Surrogate-model predictions for known or invented materials (not first-principles results).

ML-r2SCAN+U predicts that Si$_{8}$MoW$_{3}$O$_{28}$ (No. 8) has a rigidity modulus of 35 GPa.

ML-r2SCAN+rVV10 predicts that Nb$_{2}$BPH$_{9}$C$_{3}$F$_{16}$ (No. 2) has a rigidity modulus of 8 GPa.

ML-DFT (r2SCAN) predicts that the (21-30) surface of La8AlTe6P3 (P63/mmc) has an electron work function of 3.3 eV.

ML-r2SCAN+rVV10 with HSE06 band edges gives P63mc ZnO(10-10) on R-3m AgScO2(0001) a ΔE$_{v}$ (ZnO relative to AgScO$_{2}$) of -1.1 eV.

ML-DFT (r2SCAN) predicts that 81.7SiO$_{2}$–13B$_{2}$O$_{3}$–5.3P$_{2}$O$_{5}$ glass (mol%) (remark: a learned potential made the glass) has an ε(0) of 3.8.

ML-DFT (r2SCAN) gives TiSi$_{2}$Zn (No. 225) a plasma energy ħω_p of 4.3 eV.

ML-r2SCAN+rVV10 on a learned potential's paths gives Mg migration by the interstitial mechanism in MgSb2H12 (P-1) (charge: 2, path: the easiest) a diffusion barrier of 0.9 eV.

ML-BEEF-vdW, on RPBE's structures predicts that the (101) face of AlCu$_{2}$BSe$_{4}$ (No. 82) has an E$_{ads}$ of OOH (BEEF-vdW) of 3.1 eV.

ML-r2SCAN+U predicts that Al$_{3}$MnMgLi$_{3}$O$_{8}$ (No. 166) (at 300 kelvin) has an isotopically pure lattice thermal conductivity of 14 W/m·K.

ML-DFT (r2SCAN) gives the (100) face of RuMnKGeAs (No. 44) an oxygen adsorption energy calculated with the r²SCAN functional of -0.5 eV.

ML-DFT (r2SCAN) gives ScZr2Rh2 (Cmcm) a formation enthalpy of -0.7 eV per atom.

an ML model of the study of a defect (r2SCAN+rVV10, against HSE06's band edges) gives interstitial H in Sn2TeBr2 (Pnma) (remark: further charges may be stable) a defect formation energy E$_{f}$ (E$_{F}$ at midgap, most favorable chemical potentials) of 1.4 eV.

ML-DFT (r2SCAN) predicts that amorphous Al48Si37Zr15 oxynitride with 26% N (remark: a learned potential made the glass) has an ε(0) of 10.

ML-hybrid DFT (HSE06) predicts that N vacancy in Mg2MoSN4 (Pmn21) (remark: further charges may be stable) has a (0/−1) defect level above the top of the valence band of 2.2 eV.

ML-HSE06 with spin–orbit coupling gives the In$_{0.3125}$Al$_{0.6875}$Sb/Hg$_{0.0625}$Zn$_{0.9375}$Te heterojunction, (001) orientation, at the in-plane lattice constant of ZnTe (remark: this method failed a lab check) a ΔE$_{c}$ (Hg$_{0.0625}$Zn$_{0.9375}$Te relative to In$_{0.3125}$Al$_{0.6875}$Sb) of 0.0 eV.

ML-DD-r2SCANH with spin-orbit coupling predicts that BaHg4O5 (P3m1) has a predicted band-gap energy of 1.3 eV.

ML-r2SCAN+rVV10 with HSE06 band edges gives K(110) on SiC(11−20) (4H structure) a φ$_{Bn}$ of 1.3 eV.

ML-DFT (r2SCAN) predicts that the (0001) face of Y$_{7}$Na$_{2}$ (No. 164) has a surface energy per unit area of 0.5 J/m2.

ML-r2SCAN+rVV10 with HSE06 band edges predicts that the Au(001)/NaCl(110) (rock salt structure) interface has a φ$_{Bn}$ of 3.4 eV.

ML-PBEsol+U gives CuSr$_{4}$O$_{5}$ (No. 131) a static k value of 16.

ML-hybrid DFT (HSE06) gives W$_{2}$HfMg$_{4}$O$_{12}$ (No. 148) a predicted band-gap energy of 4.6 eV.

ML-DFT (r2SCAN) gives Zr$_{2}$Sn$_{2}$Mg (No. 63) a formation enthalpy of -0.4 eV per atom.

ML-DFT (PBEsol) predicts that Rh$_{4}$TiSc$_{3}$ (No. 123) has a rigidity modulus of 50 GPa.

ML-r2SCAN with HSE06's shift predicts that 66.7Nb$_{2}$O$_{5}$–23.3HfO$_{2}$–10SiO$_{2}$ glass (mol%) (remark: a learned potential made the glass; this method failed a lab check) has a predicted Tauc band gap of 4.2 eV.

ML-HSE06, on the structure from r2SCANh predicts that BeO (No. 223) has a high-frequency dielectric constant (HSE06) of 2.6.

ML-r2SCAN+rVV10 gives the Ga(010)/WO$_{2}$(111) (tugarinovite structure) interface (remark: this method failed a lab check) a reversible work per unit area to separate the interface into two free surfaces of 1.4 J/m2.

ML-RPBE gives the (001) face of Zn$_{4}$Pt$_{2}$Pd (No. 139) an O adsorption energy (RPBE) of 1.0 eV.

ML-r2SCAN with HSE06 band edges predicts that AuPb2 on BAs(001) (remark: this method failed a lab check) has a φ$_{Bn}$ of 1.4 eV.

ML-r2SCAN with HSE06 band edges predicts that interstitial Al in GaAlN2 (P3m1) (in the growth that favours it most) (remark: further charges may be stable) has an E$_{form}$ (E$_{F}$ at midgap) of 6.7 eV.

an ML model of the study of a defect (r2SCAN, against HSE06's band edges, with one trapped carrier's self-interaction removed) gives F on O's site in Hf7MoO16 (Fm-3m) (remark: further charges may be stable) a defect formation energy E$_{f}$ (E$_{F}$ at midgap, most favorable chemical potentials) of -0.5 eV.

ML-r2SCAN+rVV10 predicts that YbGeI4 (C2/m) has a predicted band-gap energy of 0.4 eV.

ML-r2SCAN+rVV10 predicts that TaB$_{2}$(10$\bar{1}$1) (P6/mmm) on a Sn(110) (I4$_{1}$/amd) substrate (remark: this method failed a lab check) has a work per unit area to separate the interface into two free surfaces of 1.6 J/m2.